# ML estimates for possibly hypothetical materials

formula, space group, theory, elastic stiffness constant C44 [GPa]
Ni6MnCr, P4/mmm, ML-r2SCAN meta-GGA, 145